Surrogate-model predictions

R-3m Ba3Nb2O8(01-12) covered by I4/mmm TiAl3(001) by ML-r²SCAN+rVV10 (remark: this method failed a lab check: work of separation) → interfacial work of separation 1.2 J m⁻²
Ir(001) on Zr-ended Zr2SnC(0001) (211 MAX structure) by ML-r²SCAN+rVV10 (remark: this method has passed no lab check, and failed one on pairs that react) → interfacial work of separation 6 J m⁻²
I-42d CuInTe2(110) on F-43m BN(110) by ML-r²SCAN+rVV10 → interfacial work of separation 0.3 J m⁻²
P6_3/mmc BN(0001) covered by Cmcm SnSe(010) by ML-r²SCAN+rVV10 → interfacial work of separation 0.3 J m⁻²
Li3PO4(010) (lithiophosphate structure) covered by V(110) by ML-r²SCAN+rVV10 (remark: this method failed a lab check: a work of adhesion's change between two substrates) → interfacial work of separation 1 J m⁻²
P-3m1 TiS2(0001) covered by P4/mmm BaNb4O6(001) by ML-r²SCAN+rVV10 (remark: this method failed a lab check: work of separation) → interfacial work of separation 1.4 J m⁻²
F-43m BP(110) covered by Pnma NdScO3(100) by ML-r²SCAN+rVV10 → interfacial work of separation 1.6 J m⁻²
I-42d CaGeN2(001) covered by R-3m Bi2Te3(0001) by ML-r²SCAN+rVV10 → interfacial work of separation 0.5 J m⁻²
Pm-3m MgAu(111) on P63/mmc Ho(0001) by ML-r²SCAN+rVV10 → interfacial work of separation 2.8 J m⁻²
F-43m HoNiSb(110) covered by P-43m Cu3TaS4(110) by ML-r²SCAN+rVV10 → interfacial work of separation 1.3 J m⁻²
Pm-3m TmMg(100) on Pm-3m NiAl(110) by ML-r²SCAN+rVV10 → interfacial work of separation 2.8 J m⁻²
P63/mmc Zr(0001) on P4/mmm FeNi(001) by ML-r²SCAN+rVV10 → interfacial work of separation 3.9 J m⁻²
I-42m Cu2ZnGeSe4(001) covered by I4/mmm HfH2(101) by ML-r²SCAN+rVV10 (remark: this method failed a lab check: work of separation) → interfacial work of separation 1.1 J m⁻²
P-3m1 Ta2C(0001) covered by P6_3/mmc Co(0001) by ML-r²SCAN+rVV10 → interfacial work of separation 5.3 J m⁻²
I4_1md NbP(101) covered by Pm-3m LuPd(110) by ML-r²SCAN+rVV10 → interfacial work of separation 3.1 J m⁻²
P6_3/mmc Ho(0001) covered by P6_3/mmc Tc(10-11) by ML-r²SCAN+rVV10 → interfacial work of separation 4 J m⁻²
CuPd(110) on GeO2(101) (rutile structure) by ML-r²SCAN+rVV10 (remark: this method failed a lab check: a work of adhesion's change between two substrates) → interfacial work of separation 1.6 J m⁻²
R-3 CaSnO3(01-12) covered by P4_2/mnm MoO2(100) by ML-r²SCAN+rVV10 (remark: this method failed a lab check: work of separation) → interfacial work of separation 1 J m⁻²
P63/mmc Tm(0001) on P-6m2 MoP(10-10) by ML-r²SCAN+rVV10 → interfacial work of separation 4 J m⁻²
Cmce Ga(111) covered by P2_1/m MoTe2(001) by ML-r²SCAN+rVV10 → interfacial work of separation 0.6 J m⁻²
P2_1/m V2O5(001) covered by Fm-3m PbF2(111) by ML-r²SCAN+rVV10 → interfacial work of separation 0.3 J m⁻²
Pm-3m Ba3SnO(100) covered by P6_3/mmc La(0001) by ML-r²SCAN+rVV10 → interfacial work of separation 1.4 J m⁻²
Im-3m Fe(100) covered by R-3m Ti8C5(01-12) by ML-r²SCAN+rVV10 → interfacial work of separation 3.4 J m⁻²
I4/mcm W2B(101) covered by Pm-3n Nb3Au(100) by ML-r²SCAN+rVV10 → interfacial work of separation 5.2 J m⁻²
Fm-3m LiF(100) covered by Fd-3m ZnFe2O4(100) by ML-r²SCAN+rVV10 → interfacial work of separation 0.4 J m⁻²
I4/mcm Hf2Ge(211) on Fddd BaAu2P4(001) by ML-r²SCAN+rVV10 (remark: this method failed a lab check: work of separation) → interfacial work of separation 2.9 J m⁻²
Pm-3m Rb3AuO(110) covered by Fd-3m La2Hf2O7(110) by ML-r²SCAN+rVV10 → interfacial work of separation 0.9 J m⁻²
Cmcm Fe3Al2Si4(010) on Fm-3m SrCl2(110) by ML-r²SCAN+rVV10 (remark: this method failed a lab check: work of separation) → interfacial work of separation 0.7 J m⁻²
Pm-3m Ti3AlC(111) covered by Im-3m Li(111) by ML-r²SCAN+rVV10 → interfacial work of separation 2.4 J m⁻²
R-3m RbTmS2(10-11) covered by Fddd TiGe2(111) by ML-r²SCAN+rVV10 (remark: this method failed a lab check: work of separation) → interfacial work of separation 0.6 J m⁻²
F-43m BN(110) covered by P6/mmm TiB2(10-12) by ML-r²SCAN+rVV10 (remark: this method failed a lab check: work of separation) → interfacial work of separation 1.8 J m⁻²
P4_2/mnm MoO2(001) covered by R-3m LiPb(01-12) by ML-r²SCAN+rVV10 → interfacial work of separation 1.4 J m⁻²